Surrogate-model predictions

Q: What does ML-r2SCAN+rVV10 give for Rh(110) deposited on tetragonal YSi2(101)?
A: The interfacial work of separation is 5.4 J m⁻².